Estimates from a network trained on simulations for known or invented materials (not calculations).

Mo3GeSi5 [Fmm2]; ML-r2SCAN meta-GGA; estimated band gap: 0.00 eV